Estimated by a model fitted to DFT

1. zincblende BN, nitrogen-site phosphorus complexed with copper in an interstitial position: ML-estimated DFT-HSE06 pair binding energy for EF at the VBM (positive means attraction) -0.02 eV
2. diamond (C), substitutional boron atom complexed with hydrogen in an interstitial position: ML-DFT-HSE06 pair binding energy for neutral defects (positive means attraction) 3.61 eV